ML-r²SCAN predicts that FeNa₁₃O₁₇Te₃ (space group Cm, #8) has an average LO phonon energy of 53.7 meV.
ML-r²SCAN predicts that CKN₂Rb (space group Cm, #8) has a ρ_calc of 2.67 g/cm^3.
ML-r²SCAN gives Au₃Cu₃Hf₂NbTiV₂ (space group I4/mmm, #139) an unscreened plasma energy (minimum over polarisation directions) of 1.98 eV.
ML-r²SCAN+rVV10 and r²SCAN predicts that RbTe₃YZn (space group Cmcm, #63) has an average LO phonon energy of 19.0 meV.